Estimates from a network trained on simulations for possibly hypothetical materials:

| formula | space group | case | theory | remark | result |
|---|---|---|---|---|---|
| NiO$_2$ (nickel dioxide) | P-3m1 | Mn dopant on a Ni site (MnNi) | ML-HSE06 | further charges may be stable | (0/-) defect level above the top of the valence band 1.7 eV |
| Cu3W2O8(OH)2 | P-1 | - | ML-r2SCAN | - | predicted bandgap energy 1.3 eV |
| Ta$_2$O$_5$ (tantala) | C2 | - | ML-r2SCAN+rVV10 | - | enthalpy of formation -3.1 eV/atom |
| Zn$_3$Cr$_4$Rh$_3$O$_{14}$ | Imma | - | ML-r2SCAN+U | without LO-TO splitting | highest phonon wavenumber at q = 0 (without LO–TO splitting) 682 cm⁻¹ |
| CsGdCr2O8 | R-3m | - | ML-r2SCAN | - | electron effective mass 2.1 m_e |
| Gd2Ge3O9 | C2/m | (100) surface, from the bulk band edges | ML-HSE06 | - | VBM depth below vacuum 7.5 eV |
| Y$_5$C$_2$ | C2/c | (100) facet | ML-r2SCAN | - | surface energy σ 1.0 J m-2 |
| FeF$_3$ (iron trifluoride) | P6$_3$22 | - | ML-r2SCAN+U | without LO-TO splitting | highest phonon wavenumber at q = 0 (without LO–TO splitting) 613 cm⁻¹ |
| LuGa31Sb16P16 | C2 | (210) surface | ML-r2SCAN | - | surface energy σ 0.7 J m-2 |
| Hf$_4$O$_{11}$H$_6$ | C2 | - | ML-r2SCAN | - | bulk modulus K 106 GPa |
| Rb$_2$Ca$_4$IClO$_{12}$ | R-3 | - | ML-r2SCAN | - | electron effective mass 0.8 m_e |
| Ta5B6 on AlP(001) | - | - | ML-r2SCAN with HSE06 band edges | this method failed a lab check | φ$_{Bn}$ 0.7 eV |
| Sr4P2O | I4/mmm | N on O's site | ML-DD-RSH-CAM | further charges may be stable | (+/0) defect level above the top of the valence band 0.4 eV |
| Al1 Ce3 Mn1 S7 | P2/c | 300 K | ML-r2SCAN | - | κ$_L$ (isotopically pure) 1.3 W/m·K |
| Al0.6875Ga0.3125Sb/Al0.375Ga0.625Sb on InP(110) | - | - | ML-HSE06 with spin–orbit coupling | this method failed a lab check | valence band offset ΔE$_v$ (positive if lower in Al$_{0.375}$Ga$_{0.625}$Sb) -0.1 eV |
| MnZr on a-SiO$_2$ | - | - | ML-r2SCAN | a learned potential made the glass | unrelaxed W$_{sep}$ 2.4 J m-2 |
| TmIn$_3$ (110) deposited on Nb$_5$Se$_4$ (110) | - | - | ML-r2SCAN+rVV10 | this method failed a lab check | work of separation 1.3 J m-2 |
| ScRh$_6$Al$_5$ | Cmmm | - | ML-r2SCAN | - | enthalpy of formation -1.2 eV/atom |
| CoSi (100) deposited on CuAl (001) | - | - | ML-r2SCAN+rVV10 | this method failed a lab check | work of separation 3.1 J m-2 |
| ZnNiPtO4 | P4122 | (001) surface | an ML model of the study of adsorption in HSE06 (starting from r2SCAN's structures) | - | DFT-HSE06 adsorption energy of atomic sulfur -0.2 eV |
| Bi$_2$CuAlS$_5$ | P2$_1$/m | S self-interstitial (S$_{\mathrm{i}}$) | an ML model of the study of a defect (r2SCAN, against HSE06's band edges) | further charges may be stable | defect formation energy (DFE) with E$_F$ at the center of the band gap, under defect-favoring growth conditions 1.4 eV |
| Bi (0001) on top of LaGaO$_3$ (120) (orthorhombic perovskite structure) | - | - | ML-r2SCAN+rVV10 with HSE06 band edges | - | φ$_{Bn}$ 2.4 eV |
| V$_4$Ga$_{11}$Fe$_9$Ni$_6$ | R-3m | - | ML-r2SCAN | - | bulk modulus K 145 GPa |
| Fm-3m YSe(100) on I4mm BaSrTi2O6(110) [perovskite (100)] | - | - | ML-r2SCAN+rVV10 | this method failed a lab check | work of separation 1.9 J m-2 |